1. Pd(110) contact to ML PtSe2: ML-r2SCAN+rVV10 unrelaxed work of separation 1.8 J/m²
2. monolayer GeS on 1T-TaSe2: ML-r2SCAN+rVV10 unrelaxed work of separation 0.3 J/m²
3. TiSe2 contact to ML antimonene: ML-r2SCAN+rVV10 unrelaxed work of separation 0.3 J/m²
4. Pb(110) contact to ML GaTe: ML-r2SCAN+rVV10 unrelaxed work of separation 0.3 J/m²
5. ZrC(100) contact to ML MoS2: ML-r2SCAN+rVV10 unrelaxed work of separation 0.6 J/m²
6. monolayer SnS2 on In(001): ML-r2SCAN+rVV10 unrelaxed work of separation 0.9 J/m²
7. monolayer Bi2Te3 on TiS2: ML-r2SCAN+rVV10 unrelaxed work of separation 0.3 J/m²
8. monolayer SnS2 on Y(0001): ML-r2SCAN+rVV10 unrelaxed work of separation 8.7 J/m²
9. Ca2N contact to ML α-In2Se3 (octahedral In down): ML-r2SCAN+rVV10 unrelaxed work of separation 2.8 J/m²
10. TiC(100) contact to ML MoS2: ML-r2SCAN+rVV10 unrelaxed work of separation 0.5 J/m²
11. Nb(110) contact to ML MoSSe (Se side down): ML-r2SCAN+rVV10 unrelaxed work of separation 1.7 J/m²
12. Nb(100) contact to ML arsenene: ML-r2SCAN+rVV10 unrelaxed work of separation 5.5 J/m²